Cu5Fe7Ni3Pt9 (I-4m2, tetragonal)
functional: ML-r²SCAN
Poisson's ratio: 0.34